Estimated by a model fitted to DFT

- Al2O3 [R-3c], Ni on interstitial sites carrying total charge +1, corundum: ML-estimated r2SCAN migration barrier 1.96 eV
- SiC [P63mc], gold hopping via vacancies, 4H, on Si's site, paired with a vacancy of Si, charge -2: surrogate HSE06 migration barrier 3.53 eV
- monoclinic HfO2, complex of P replacing an O atom and Re substituting for Hf: ML-HSE06 (remark: shallow levels aren't counted) energy of the -2/-3 transition above the valence band top 5.39 eV